Machine-learning estimates, not calculations

compound & symmetry & system & theory & remark & result \\
\hline
alpha-quartz SiO2 & - & substitutional Mg on the Si site as a nearest neighbour of Se substituting for O & ML-predicted HSE06 & shallow levels aren't counted & transition level above valence band (+1/0) 2.58 eV \\
wurtzite AlN & - & Hf on the Al site paired with an extra, interstitial Al atom & ML-estimated HSE06 & shallow levels aren't counted & (-1/-2) level measured from the valence band maximum 5.54 eV \\
Hf0.5Zr0.5O2 in hafnia's polar orthorhombic form, with Hf and Zr in alternate (001) planes & - & first-neighbour pair formed by substitutional Cd on the Zr site and a single Zr vacancy & surrogate HSE06 & shallow levels aren't counted & -3/-4 ionization level above the VBM 2.13 eV \\
β-Ga2O3 & - & Ca on Ga's site next to interstitial Ni & ML-HSE06 & shallow levels aren't counted & ε(+2/+1) above the valence band maximum 0.19 eV \\
monoclinic HfO2 & - & single Ca atom replacing Hf with Ca occupying one Hf site as its nearest neighbour & estimated HSE06 & shallow levels aren't counted & energy of the -1/-2 transition above the valence band top 1.1 eV \\
4H-SiC & P63mc & B on C's site next to vanadium (V, which isn't a vacancy) on C's site & estimated HSE06 & shallow levels aren't counted & transition level above valence band (+1/0) 0.81 eV \\
zinc-blende InP & - & In-site Li adjacent to interstitial vanadium & ML-HSE06 & shallow levels aren't counted & transition level ε(-/0) measured from the VBM 1.31 eV \\
baddeleyite (ZrO2) & - & O_Zr-N_i complex & ML-estimated HSE06 & shallow levels aren't counted & -2/-3 ionization level above the VBM 3.56 eV \\
rhombohedral LaAlO3 & R-3c & Hf on Al's site next to Sn on Al's site & ML-predicted HSE06 & shallow levels aren't counted & +2/+1 thermodynamic level (from VBM) 4.76 eV \\
wurtzite GaN & - & Fe at a site normally held by Ga adjacent to Na substituting for Ga & surrogate HSE06 & shallow levels aren't counted & +1/0 ionization level above the VBM 0.18 eV \\
CuAu-I ordered InGaAs2 & - & nearest-neighbor pair of interstitial N and Te in place of one As atom, an ordered alloy & surrogate HSE06 & shallow levels aren't counted & ε(+1/0) − E_V 0.03 eV \\
zircon-type ZrSiO4 & - & Lu_Zr-Sr_Si pair & surrogate HSE06 & shallow levels aren't counted & transition level above valence band (-2/-3) 2.66 eV \\
diamond cubic Si & Fd-3m & complex of S in place of one Si atom and a Li interstitial & ML-estimated HSE06 & shallow levels aren't counted & +1/0 level relative to the VBM 1.05 eV \\
theta-Al2O3 & - & P_Al-Ni_i complex & ML-estimated HSE06 & shallow levels aren't counted & energy of the +3/+2 transition above the valence band top 2.06 eV \\
hafnon, HfSiO4 & - & Ga-on-Si substitution immediately neighbouring one Re atom in place of a host Si atom & ML-HSE06 & shallow levels aren't counted & ε(-3/-4) above the valence band maximum 6.97 eV \\
2H-MoS2 & P63/mmc & complex of an In_Mo substitution and the sulfur vacancy & surrogate HSE06 & shallow levels aren't counted & ε(-1/-2) − E_V 0.41 eV \\
cubic Sc2O3 & Ia-3 & Li at a Sc site paired with interstitial Cl & estimated HSE06 & shallow levels aren't counted & transition level for +1/0 relative to the VBM 1.04 eV \\
sinoite (Si2N2O) & - & complex of B substituting for Si and a Mn atom at an interstitial site & ML-estimated HSE06 & shallow levels aren't counted & thermodynamic charge transition level (+2/+1) from the valence band 0.9 eV \\
c-BN & - & interstitial F atom and Na at an interstitial site side by side & ML-HSE06 & shallow levels aren't counted & transition level for +1/0 relative to the VBM 0.69 eV \\
zinc-blende SiGe & - & nearest-neighbour configuration of one Ag atom in place of a host Ge atom and an interstitial O atom, an ordered alloy & ML-HSE06 & shallow levels aren't counted & transition level above valence band (0/-1) 0.44 eV \\
fluorite CaF2 & - & 1NN complex of a single Al atom replacing Ca with the Ba_Ca substitutional defect & surrogate HSE06 & shallow levels aren't counted & transition level above valence band (+1/-1) 8.54 eV \\
wurtzite BeO & P63mc & O_i defect and C substituting for Be side by side & estimated HSE06 & shallow levels aren't counted & thermodynamic -2/-4 level above the valence band 8.35 eV \\
diamond & - & complex of substitutional magnesium on the carbon sublattice and a Mn_i interstitial & estimated HSE06 & shallow levels aren't counted & (+2/+1) level measured from the valence band maximum 0.99 eV \\
rutile SnO2 & - & complex of carbon at a tin site and a P_O substitution & ML-estimated HSE06 & shallow levels aren't counted & energy of the +5/+3 transition above the valence band top 1.1 eV \\
rutile TiO2 & - & Mo substituting for Ti paired with a Sc_Ti substitution & ML-HSE06 & shallow levels aren't counted & thermodynamic +3/+1 level above the valence band 0.22 eV \\
hexagonal La2O3 & P-3m1 & Hf on the La sublattice paired with Hf at a site normally held by La at nearest-neighbour distance & surrogate HSE06 & shallow levels aren't counted & energy of the 0/-1 transition above the valence band top 4.96 eV \\
β-Si3N4 & - & Sn_Si-Fe_i complex & ML-HSE06 & shallow levels aren't counted & E(-1/-2) − E_VBM 4.39 eV \\
2H-WSe2 & P63/mmc & Hf on W's site next to Sn on W's site & ML-estimated HSE06 & shallow levels aren't counted & energy of the -1/-2 transition above the valence band top 0.57 eV \\